Estimates, from a fitted model

Columns: ML-estimated static dielectric constant; ML-estimated atomic volume [Å^3]; ML-estimated high-frequency permittivity
AgCl0.8Br0.2 = 11.0, 22.0, 4.18
MgZrV2O8 = 12.5, 12.74, 4.06
Eu2CuSi4O12 = 7.7, 13.12, 3.01
Zr3Bi4O12 = 67, 14.13, 5.6
Pr2Ta2Cl2O7 = 22.3, 14.81, 4.50
TaIn3Bi7Cl3O16 = 39.4, 15.90, 5.3
Sr4TbB3O10 = 10.6, 13.66, 3.00
LaTa5CdO15 = 43.8, 12.53, 4.76
LaTiIO6 = 21.6, 14.34, 4.32
Cd2PbSe4 = 16.8, 27.8, 8.4
Ba2TbTa0.75Nb0.25Ce0.018O6.04 = 37.0, 15.25, 4.37
Ca4HoAl3O10 = 11.8, 13.03, 3.10
HoTiNbO6 = 25.6, 11.91, 4.87
Tb2Ti2FeS8 = 28.2, 19.83, 10.2
K2CuH5BrO4 (space group P21/c) = 5.9, 12.96, 2.60
ZnF1.92Br0.08 = 7.7, 12.06, 2.26